ML estimates for known or invented materials:

Ni₂SnHfN₄ in Pmn2₁
functional: ML-r2SCAN
polaron effective mass mp* (holes): 1.9 mₑ